Q: What does an ML model of a dielectric-dependent hybrid + SOC give for the K0.5Ag0.5TaO3/LaScO3 interface, pseudomorphic on SrZrO3(001) (remark: this method failed a lab check)?
A: The electron barrier from the first layer into the second is 2.36 eV.

Q: What does ML-r²SCAN on a learned potential's paths give for O_{i} diffusion in orthorhombic bismuth rhodium ruthenium oxide (BiRhRuO6) [Pmn21] (path: the easiest)?
A: The migration barrier is 0.94 eV.

Task: estimate the ML-r²SCAN result for a (21-30) slab of hexagonal Ru2ZnSn intermetallic [P63/mmc].
Answer: work function 4.53 eV

Task: estimate the ML-r²SCAN+rVV10 result for C2/m In2Ge2O7(010) on Fm-3m ScP(100) (remark: this method failed a lab check).
Answer: work of separation 1.52 J/m²

Q: What does ML-r²SCAN give for a dilute Zr solute in alpha-tantalum?
A: The heat of solution from its element is 0.67 eV.

Task: estimate the ML-r²SCAN result for a (10-10) slab of hexagonal hafnium aluminum carbide (Hf2AlC) [P63/mmc].
Answer: work function 3.80 eV

Q: What does ML-r²SCAN give for tetragonal K8PoSe3 [I4/mmm]?
A: The bulk modulus is 15.3 GPa.

Task: estimate the ML-r²SCAN+rVV10 with HSE06 band edges result for Pm-3m RuAl(100) on Pnma BaSi2O5(100) (remark: this method failed a lab check).
Answer: electron barrier 2.00 eV

Q: What does ML-r²SCAN with HSE06 band edges give for Zn substituting for Mg in cubic magnesium barium oxide (Mg3BaO4) [P-43m] (remark: further charges may be stable)?
A: The transition level above valence band (+1/0) is 0.92 eV.

Q: What does ML-r²SCAN give for orthorhombic zirconium tungsten rhenium bromide (Zr2WRe5Br12) [Amm2]?
A: The shear modulus is 9.3 GPa.

Q: What does an ML model of a dielectric-dependent hybrid + SOC give for the La0.5Y0.5Sc0.75Lu0.25O3/Ba0.5Pb0.5HfO3 interface, pseudomorphic on NdScO3(001) (remark: this method failed a lab check)?
A: The hole barrier from the first layer into the second is -0.19 eV.

Q: What does ML-r²SCAN+rVV10 with HSE06 band edges give for cubic ZrO2(110) grown on Mg2Sn(110)?
A: The valence offset (film less substrate) is -4.58 eV.

Task: estimate the ML-r²SCAN+rVV10 with HSE06 band edges result for SrF2(111) grown on ZnGeAs2(110).
Answer: valence offset (film less substrate) -5.62 eV

Task: estimate the ML-r²SCAN result for rhombohedral magnesium lanthanum phosphide (Mg3LaP3) [R3c].
Answer: estimated band gap 1.36 eV

Task: estimate the ML-HSE06 result for rhombohedral InAsF6 [R-3].
Answer: electronic permittivity 2.44

Task: estimate the ML-HSE06 + SOC result for the In0.5625Ga0.4375As/Al0.9375Ga0.0625P interface, pseudomorphic on GaAs0.75Sb0.25(001) (remark: this method failed a lab check).
Answer: hole barrier from the first layer into the second 0.82 eV

Task: estimate the ML-HSE06 result for monoclinic magnesium nickel oxide (Mg4NiO5) [C2/m].
Answer: estimated band gap 5.35 eV

Task: estimate the ML-r²SCAN result for tetragonal potassium silver gold hydride (K2AgAuH6) [I4/mmm].
Answer: mean lattice thermal conductivity with one isotope of each element at 300 K by the Boltzmann equation in r2SCAN 1.78 W/(m K)

Q: What does ML-r²SCAN+rVV10 give for rhombohedral KSbI4 [R3]?
A: The hole mass is 1.88 m_e.

Task: estimate the ML-r²SCAN result for amorphous Al80Sc15Si5 oxide (remark: a learned potential made the glass).
Answer: estimated gap with tail states 4.23 eV

Q: What does ML-r²SCAN+U+rVV10 give for rhombohedral cerium dioxide [R-3m]?
A: The hole mass is 1.91 m_e.

Task: estimate the ML-r²SCAN result for a dilute V solute in cubic calcium [Im-3m].
Answer: heat of solution from its element 1.24 eV

Task: estimate the ML-r²SCANh result for triclinic BaLu2Se4O12 [P-1] (remark: without LO-TO splitting).
Answer: highest zone-center phonon 896 cm-1

Q: What does ML-r²SCAN+rVV10 give for amorphous Sc67Si33 oxide (remark: a learned potential made the glass)?
A: The density is 3.32 g/cm³.